Predictions of a model fitted to DFT for materials that may not exist (not first-principles results).

We ran ML-r²SCAN on BiGeTaO₆ (P312, trigonal) (T/K = 300) and found that its lattice thermal conductivity κ_pure of isotopically pure material is 2.98 W m-1 K-1.

When Ti₄AlSiC₂ (P-6m2, hexagonal) is calculated with ML-r²SCAN, the bulk modulus B is 162 GPa.

We ran ML-r2SCAN+rVV10 on amorphous Al65Sc35 oxynitride with 35% N (remark: a learned potential made the glass) and found that its formation energy per atom is -2.70 eV/atom.

When amorphous Zn42In33Hf25 oxide is calculated with ML-r2SCAN+rVV10 (remark: a learned potential made the glass), the formation energy per atom is -2.27 eV/atom.